Estimates, from a fitted model

Table. ML-estimated band gap [eV].
LiI0.5Br0.5 6.21
KGeCsO3 4.71
Ti1.2Fe0.8O3 (No. 148) 1.26
Ag2ZnGeSe4 1.61
Mo0.03W0.97Se2 1.57
RbGaTe2 1.70
RbNa3S2 3.07
Au4Br2S5 1.81
EuZnSnS4 2.24
Al2.1Ga0.9Si0.0003N3 5.01
Ba3V3O10Cl 3.03
CsLaBaSe3 3.08
Cu3TaS3.04Te0.96 (No. 215) 2.33
Yb0.6Dy1.4Ru2O7 0.65
KGeAsO5 (Pna21) 4.50
ZnO0.9N0.1 2.83
AgZnScTe3 0.77
Ge0.51TePb0.49 0.49
Zn2Cu4Ge2OsSe10 1.24
BaLa3PS2O2 1.89
CaAgN 1.09
Li0.2Ag0.8AlTe2 2.16
BaAsSe3 1.76
BaCsF3 9.84
SrYAgS3 2.73
Rb2ZnTe2 3.08
NaLaGeS4 3.28
NaEr2AsS6 2.24
Sr2Zn2S2OSe 3.06
Ge0.1S6Se2Si0.9 2.34
Sr2MgS5 2.65
BaTeS3 2.22